Estimates, from a fitted model

# ML-estimated high-frequency dielectric constant; ML-estimated tensile modulus [GPa]; ML-estimated highest phonon frequency ω_max [cm⁻¹]; ML-estimated heat of formation [eV per atom]
V0.8015Ru0.1414O = 8 220 610 -2.23
Ge<sub>3</sub>(YO<sub>3</sub>)<sub>4</sub> = 3.3 140 850 -3.09
AlFeNaO<sub>3</sub> = 2.9 100 780 -2.42
GaAsSe4 = 7.1 32 310 -0.34
InCl3 = 3.2 20 310 -1.40
Eu2MgO4 = 4.2 170 570 -3.29
Fe2W3O8 = 5.7 160 780 -1.85
AgGa0.9Ge0.1S2 = 5.8 57 390 -0.60
Cs0.92K0.08Cl [Fm-3m] = 2.4 19 130 -2.28
NdTe<sub>2</sub>P<sub>12</sub>Pd<sub>2</sub>Rh<sub>4</sub> = 18 160 470 -0.65
Sn<sub>0.95</sub>Pb<sub>0.05</sub>I<sub>2</sub> [C2/m] = 7.6 20 130 -0.49
GaO2Rb = 2.9 90 740 -2.14
CaZn<sub>3</sub>Ti<sub>4</sub>O<sub>12</sub> = 5.4 250 780 -2.89
MnBi<sub>0.27</sub>Sb<sub>1.73</sub>Te<sub>4</sub> = 30 44 170 -0.25
KAs3 = 7.4 21 320 -0.25
Al<sub>0.64</sub>In<sub>0.13</sub>Ga<sub>0.2162</sub>B<sub>0.0138</sub>N = 4.6 270 820 -1.20
Ba<sub>4</sub>GaCN<sub>5</sub> = 5.1 58 1500 -0.81
AgO<sub>6</sub>Sr<sub>3</sub>Ta = 4.0 140 760 -2.83
Al<sub>0.64</sub>In<sub>0.13</sub>B<sub>0.2116</sub>C<sub>0.0184</sub>N = 4.4 270 1100 -1.23
I<sub>2</sub>O<sub>7</sub> = 3.9 58 910 -0.14
InS2H = 4.9 38 1800 -0.52
Tm<sub>2</sub>CO<sub>4</sub> [I4/mmm] = 3.6 130 1300 -3.17
Br<sub>2</sub>O<sub>4</sub> = 4.0 28 900 0.04
Al<sub>0.384</sub>B<sub>0.256</sub>In<sub>0.13</sub>Ga<sub>0.23</sub>N [P6<sub>3</sub>mc] = 4.6 280 1000 -1.02